Q: What does ML-r²SCAN give for GaNi2IrB (P4/mmm)?
A: The imaginary part of the interband dielectric function at 5 eV is 9.4.